Surrogate-model predictions

TmIn3(110) on HfS3(001) was studied in ML-r2SCAN+rVV10 (remark: this method failed a lab check: work of separation), where its W_sep equals 1.3 J/m2.